This document contains no calculations or measurements, only machine-learned estimates of what each named method would give. Some random noise has been added.

Here the total binding energy for a complex of one vacancy and two Zn and two Se on adjoining lattice sites in diamond cubic Si (Fd-3m) (remark: all defects neutral) is given by ML-predicted HSE06 as about 9.2 eV.
System: tugarinovite-structured WO2(111) coated with Sb(0001), with S impurities at 8.2e14 cm⁻² at the boundary (remark: not checked against measurements); functional: ML-predicted r²SCAN; work of adhesion (energy per area to part the interface into relaxed surfaces, leaving the impurity where the energy is lower): 0.2 J m⁻².
ML-predicted r²SCAN | the Zn_i defect where HfMo2 (relaxed from COD 1522747) meets Si(001) (remark: an idealized interface) | best-site segregation energy | about -1.99 eV
Property: dopant segregation energy; system: the Ti3Sb/SiGe(001) heterointerface hosting a substitutional S atom (remark: an idealized interface); ML-predicted r²SCAN value: -3.4 eV.
[ML-predicted r2SCAN+rVV10] The relaxed separation work (lower of the values for leaving the impurity on the film or on the substrate) for TiN(001) on rock salt-structured NaCl(001) with 12.9 atoms/nm² of O between them (remark: this method failed a lab check: a work of adhesion's change between two substrates) is 0.29 J m⁻².
Checked the ML-predicted r²SCAN segregation energy per dopant atom for substitutional Be on the Si site at the interface between NbCr2 and Si(001) (remark: an idealized interface) and got -2.03 eV.
ML-predicted HSE06 puts the binding energy (positive if they attract) (between neutral defects) for scandium in an interstitial position paired with tellurium at the oxygen position (Sc_i–Te_O) in quartz (SiO2) (P3221) at 0.1 eV.
[ML-predicted r²SCAN] The segregation energy per dopant atom for S occupying one Si site at the junction of Cr3Si and SiGe(110) (remark: an idealized interface) is -2.0 eV.
The predicted solute segregation energy (energy with the dopant at its preferred interface site less that with it in the semiconductor) for interstitial Zr at the boundary between SiGe(110) and a film of Ir (remark: an idealized interface), using ML-predicted r²SCAN, is -3.6 eV.
Modelling the complex formed when Ag at an interstitial site joins a vacancy whose nearest neighbours include four Bi in diamond cubic silicon (Fd-3m) (remark: all defects neutral) with ML-predicted HSE06, one finds that the stepwise interstitial binding energy is about 0.63 eV.
We consider the Zr interstitial added to the S4V complex in diamond-cubic germanium, for which the ML-predicted HSE06 capture energy (drop in energy on adding one neutral interstitial to the neutral cluster) is 2.7 eV.
Turning to an interstitial Zn atom located at the Si3Ge(001)/a-Al0.5Ca0.5O0.91N0.23 boundary (remark: an idealized interface; a learned potential made the glass), the ML-predicted r²SCAN segregation energy (negative when the best interface site is more stable than a site inside the semiconductor) amounts to about -2.0 eV.
The table lists the ML-predicted r2SCAN+rVV10 work of separation for the interface between CoAl(110) and γ-LiAlO2-structured LiAlO2(100) containing Mn at a coverage of 0.17 ML (remark: this method failed a lab check: a work of adhesion's change between two substrates) as 0.9 J m⁻².
In the case of a substitutional F impurity at the Si site complexed with a substitutional Ta impurity at the Ge site in zincblende SiGe (F-43m, chemically ordered alloy), the binding energy Eb (neutral defects, energy released on pairing) from ML-predicted HSE06 is 2.54 eV.
The interfacial work of separation (both surfaces relaxed, impurity retained by the one that binds it more strongly) that ML-predicted r²SCAN assigns to a film of RuAl(110) on α-MoB-structured WB(112) with H at a dose of 1.3e15 cm^-2 at the interface (remark: not checked against measurements) is 2.0 J m⁻².
For Te(O)-Mn(i) in cubic Sc2O3 (No. 206), ML-predicted HSE06 gives the binding energy Eb for neutral pair from neutral constituents (energy released on pairing) as about 0.2 eV.
ML-predicted HSE06 | Mn in an interstitial position complexed with Li in an interstitial position (Mn_i–Li_i) in zincblende SiGe (No. 216, an ordered alloy) | binding energy (positive if they attract) (between neutral defects) | 0.90 eV
System: the SnV cluster in Ge with Ti at an interstitial site attached; functional: ML-predicted HSE06; interstitial binding energy (relative to the existing neutral cluster and a distant neutral interstitial, positive if bound): 2.5 eV.
